Surrogate-model predictions

## P63/mcm Zr5Si3(0001) on P63/mmc ScTe(10-10)
ML-predicted r2SCAN+rVV10 results
W_sep: 1.44 J/m2

## hexagonal TaSi₂(0001) on top of hexagonal Hf(0001)
ML-predicted r2SCAN+rVV10 results
W_sep: 4.57 J/m2

## Pnma GdScO3(100) on Pnma CaTiO3(100)
ML-predicted r2SCAN+rVV10 results
W_sep: 3.07 J/m2

## cubic YIr₂(100) on top of tetragonal TaRu(111)
ML-predicted r2SCAN+rVV10 results
W_sep: 4.94 J/m2

## PbFCl-type LaSF(001) on top of orthorhombic LaYO₃(100)
ML-predicted r2SCAN+rVV10 results
W_sep: 1.02 J/m2

## hexagonal MoP(10-10) on top of monoclinic TaON(100)
ML-predicted r2SCAN+rVV10 results
remark: this method failed a lab check: work of separation
W_sep: 1.22 J/m2

## orthorhombic V₃B₄(112) on top of orthorhombic Ag₃PS₄(100)
ML-predicted r2SCAN+rVV10 results
remark: this method failed a lab check: work of separation
W_sep: 1.75 J/m2

## cubic CoAl(110) on top of orthorhombic CaSnO₃(100)
ML-predicted r2SCAN+rVV10 results
remark: this method failed a lab check: work of separation
W_sep: 2.44 J/m2

## cubic NbO(110) on top of cubic YMg(110)
ML-predicted r2SCAN+rVV10 results
W_sep: 2.06 J/m2

## tetragonal Nb₃B₂(111) on top of inverse perovskite Ti₃InN(110)
ML-predicted r2SCAN+rVV10 results
W_sep: 4.69 J/m2

## rhombohedral AlF₃(11-20) on top of orthorhombic inverse perovskite Sr₃SiO(100)
ML-predicted r2SCAN+rVV10 results
W_sep: 0.8 J/m2

## cubic Fe(100) on top of CrB-type NiB(010)
ML-predicted r2SCAN+rVV10 results
W_sep: 4.87 J/m2

## trigonal Ti₃O(10-10) on top of body-centered tetragonal Pa(101)
ML-predicted r2SCAN+rVV10 results
W_sep: 3.7 J/m2

## Fm-3m PbS(100) on Pa-3 PtP2(100)
ML-predicted r2SCAN+rVV10 results
W_sep: 1.25 J/m2

## Mg(0001)–WB(112) (α-MoB structure) interface
ML-predicted r2SCAN+rVV10 results
remark: this method has passed no lab check, and failed one on pairs that react
W_sep: 2.37 J/m2

## fcc Cu(100) on top of orthorhombic BaAg₂(011)
ML-predicted r2SCAN+rVV10 results
W_sep: 1.88 J/m2